These calculated values have been blurred a little, so none is exact

- monoclinic hafnium(IV) oxide (P2$_1$/c), vacancy–tungsten defect pair (Vac$_{\mathrm{Hf}}$–W$_{\mathrm{Hf}}$): approximate hybrid DFT (HSE06) (remark: the host may rearrange around W_Hf–v_Hf(+1); W_Hf–v_Hf can rearrange into a lower defect) (+/2-) transition level above the valence band 1.55 eV
- beta-trisilicon tetranitride (P6$_3$/m), phosphorus–phosphorus defect pair (P$_{\mathrm{Si}}$–P$_{\mathrm{Si}}$): approximate hybrid DFT (HSE06) (remark: some electrons of P_Si–P_Si(-4) may be the host's own; P_Si–P_Si(-4) may not be converged) (2-/4-) transition level above the valence band 5.79 eV
- zinc-blende AlAs (F-43m), As vacancy: approximate hybrid DFT (HSE06) (+/-) transition level above the valence band 1.71 eV
- 3C-SiC (F-43m), B on C's site next to a vacancy of Si: approximate hybrid DFT (HSE06) (remark: B_C–v_Si(+1) can rearrange into a lower defect; B_C–v_Si(0) can rearrange into a lower defect) (+/0) donor level above the valence band 0.35 eV